- ZnCu2Si2 [P-3m1]: ML-r²SCAN localised surface plasmon Q factor (−ε1/ε2) for 633 nm light 0.19
- Ti2NbSc [P4/mmm]: ML-r²SCAN localised surface plasmon Q factor (−ε1/ε2) for 633 nm light 0.10
- Pt16Zn10Ca [Cmcm]: ML-r²SCAN localised surface plasmon Q factor (−ε1/ε2) for 633 nm light 0.29
- Hf8Sn4Y [I4/mmm]: ML-r²SCAN localised surface plasmon Q factor (−ε1/ε2) for 633 nm light 0.02
- Pt8InZn2 [C2/m]: ML-r²SCAN localised surface plasmon Q factor (−ε1/ε2) for 633 nm light 0.34
- RhCu2Se4 [P-1]: ML-r²SCAN localised surface plasmon Q factor (−ε1/ε2) for 633 nm light 0.05
- Be4Sc8Ca [I4/mmm]: ML-r²SCAN localised surface plasmon Q factor (−ε1/ε2) for 633 nm light 0.34
- Zn10AuIr4 [R-3m]: ML-r²SCAN localised surface plasmon Q factor (−ε1/ε2) for 633 nm light 0.36
- Pd2Sn3Hf4Sr2 [P-31m]: ML-r²SCAN localised surface plasmon Q factor (−ε1/ε2) for 633 nm light 0.00
- PtAu3In2 [C2/m]: ML-r²SCAN localised surface plasmon Q factor (−ε1/ε2) for 633 nm light 0.95
- Sc2RuGe2 [C2/m]: ML-r²SCAN localised surface plasmon Q factor (−ε1/ε2) for 633 nm light 0.00
- Pt7Pd2Ga2Mg2Ca [P222_1]: ML-r²SCAN localised surface plasmon Q factor (−ε1/ε2) for 633 nm light 0.27
- Pd6Al12Ge [Im-3]: ML-r²SCAN localised surface plasmon Q factor (−ε1/ε2) for 633 nm light 0.13
- In2AgZn6 [C2/m]: ML-r²SCAN localised surface plasmon Q factor (−ε1/ε2) for 633 nm light 0.96
- W5ZrC5 [C2/m]: ML-r²SCAN localised surface plasmon Q factor (−ε1/ε2) for 633 nm light 0.01
- Sn6TiZr11 [P-31m]: ML-r²SCAN localised surface plasmon Q factor (−ε1/ε2) for 633 nm light 0.01